- V₂MnCo₃Ga₂ [#224]: ML-DFT-r2SCAN absorptance averaged over the solar spectrum in the opaque limit 43.9 %
- Os (0001)/S-terminated Ti₂SC (0001) stack: ML-r2SCAN+rVV10 (remark: this method failed a lab check) Young's contact angle 110 degrees
- C₁₀H₁₆ClNO₄ [#11]: ML-DFT-HSE06 predicted minimum direct band gap 4.85 eV
- C₁₆H₁₈OS [#35]: ML-r2SCAN+rVV10 shifted to the HSE06 gap predicted optical absorption onset relative to E_g 0.065 eV
- Y2PtAuIn4 [Amm2]: ML-DFT-r2SCAN C33 159 GPa
- SmRhB₃ [#215]: ML-DFT-r2SCAN lightness in the CIE L*a*b* color space 73.6
- Rb₂TiBr₂Cl₄ [#139]: ML-r2SCAN+rVV10 shifted to the HSE06 gap index of refraction at 589 nm for light polarized perpendicular to the c-axis 2.02
- SrCu2Zn10 [Fmmm]: ML-DFT-r2SCAN B/G 2.26
- HgZn₂O₃ [#7]: ML-r2SCAN+rVV10 formation energy per atom including spin-orbit coupling -1.16 eV/atom
- Rb₃Ni₂Br₂F₅ [#139]: ML-r2SCAN shifted to the HSE06 gap Δn at 589 nm 0.074
- BaW2O6 [Cmcm]: ML-DFT-r2SCAN reflectance trough wavelength 482 nm
- ordered ScSe₀.₈S₀.₂ [#194]: ML-DFT-r2SCAN reflectivity (450 nm) 17.2 %
- VSbFeRh [#216]: ML-DFT-r2SCAN μ_0M 0.134 T
- SrLaPS [#160]: ML-r2SCAN+rVV10 and r2SCAN maximum squared thickness-shear coupling factor 0.3 %
- F-43m ZnTe(110) on F-43m GaAs(110): ML-r2SCAN+rVV10 interface dipole -0.12 eV
- BaHfGe₃O₉ [#188]: ML-DFT-r2SCAN abs(d_h) 0.00 pC/N
- LiMn₇As₃O₂₀ [#147]: ML-r2SCAN+U logarithmic volume derivative of the magnetic moment 0.26
- La2Rh4GeSb3 [P-4m2]: ML-DFT-r2SCAN resistivity–mean free path product along the worst axis 43.9 ×10⁻¹⁶ Ω m²
- RbK₂Ca₃F₉ [#166]: ML-r2SCAN shifted to the HSE06 gap birefringence in the long-wavelength limit 0.0018
- Sr3CuGa3 [C2/m]: ML-DFT-r2SCAN absorption cross section per particle volume (C_abs/V) for a small sphere immersed in water, 700 to 1350 nm 6.97 μm²/μm³
- RuIrPd [P3m1]: ML-DFT-r2SCAN cohesive energy per atom 5.81 eV/atom
- Th₄Nb₄SbPC₄Se₂ [#1]: ML-DFT-r2SCAN reflectivity (650 nm) 43.7 %
- HoPdIn [#189]: ML-DFT-r2SCAN C44 45.5 GPa
- MnZn2B8P11 [R3m]: ML-DFT-r2SCAN arithmetic mean of the phonon frequencies 431 cm-1